A fitted model's guesses for known or invented materials (not first-principles results)

With ML-r²SCAN+rVV10 with HSE06 band edges, we obtain for a Sc(0001) coating on Sr-terminated orthorhombic perovskite-structured SrHfO3(101) an n-type SBH of 1.12 eV. Calculations on a Re(0001) coating on β-NaFeO2-structured LiGaO2(010) with ML-r²SCAN+rVV10 with HSE06 band edges yield an n-type SBH of 1.39 eV.